These calculated values have been blurred a little, so none is exact

At the approximate DFT-HSE06 level, the N_O–Si_Al pair in rhombohedral perovskite LaAlO3 shows a transition level (4+/1+) above E_v of 1.61 eV.

At the approximate DFT-HSE06 level, the C_O–V_O pair in beta-Ga2O3 shows a transition level (0/2-) above E_v of 4.19 eV.

According to approximate DFT-HSE06, Be on Si's site in 4H-SiC (P63mc) has a double acceptor level (1-/2-) above E_v of 1.55 eV.

According to approximate DFT-HSE06, Ag on Zn's site next to S on O's site in wurtzite ZnO (P63mc) has a transition level (3+/0) above E_v of 0.75 eV.

At the approximate DFT-HSE06 level, a Te_P center in zincblende GaP (remark: the host may rearrange around Te_P(-1); at or just beyond a band edge in HSE06) shows a transition level (1+/1-) above E_v of 2.26 eV.

At the approximate DFT-HSE06 level, the C_i–N_i pair in diamond cubic Si (#227) (remark: at or just beyond a band edge in HSE06) shows a donor level (1+/0) above E_v of -0.01 eV.

According to approximate DFT-HSE06, the B_Si–Cu_i pair in quartz (SiO2) (#154) (remark: the host may rearrange around B_Si–Cu_i(-2)) has a transition level (0/2-) above E_v of 6.48 eV.

According to approximate DFT-HSE06, C on O's site next to N on O's site in HfZrO4 (Pc) (an ordered alloy) (remark: the host may rearrange around C_O–N_O(+7); C_O–N_O(+7) may not be converged; C_O–N_O(+5) may not be converged; a level of C_O–N_O may be missing) has a transition level (7+/5+) above E_v of 0.52 eV.

At the approximate DFT-HSE06 level, the Hf_Al–Hf_Al pair in α-Al2O3 (#167) shows an acceptor level (0/1-) above E_v of 7.19 eV.

At the approximate DFT-HSE06 level, Hf on Zr's site next to interstitial F in monoclinic ZrO2 (P21/c) (remark: Hf_Zr–F_i can rearrange into a lower defect) shows an acceptor level (0/1-) above E_v of 1.16 eV.

At the approximate DFT-HSE06 level, the Al_La–V_La pair in A-La2O3 (remark: the host may rearrange around Al_La–v_La(-1); Al_La–v_La can rearrange into a lower defect) shows a transition level (1-/3-) above E_v of 1.66 eV.

According to approximate DFT-HSE06, the F_O–H_i pair in wurtzite BeO has a transition level (0/2-) above E_v of 8.7 eV.

According to approximate DFT-HSE06, the Lu_Hf–Sc_Hf pair in monoclinic HfO2 (remark: the host may rearrange around Lu_Hf–Sc_Hf(+1)) has a donor level (1+/0) above E_v of 0.5 eV.

According to approximate DFT-HSE06, O on N's site next to a vacancy of B in BN (F-43m) has a donor level (1+/0) above E_v of 0.23 eV.

At the approximate DFT-HSE06 level, the V_Hf–V_O pair in zircon-type HfSiO4 shows a triple acceptor level (2-/3-) above E_v of 4.87 eV.

According to approximate DFT-HSE06, the Ga_As–O_As pair in zincblende GaAs (remark: at or just beyond a band edge in HSE06) has a double donor level (2+/1+) above E_v of -0.41 eV.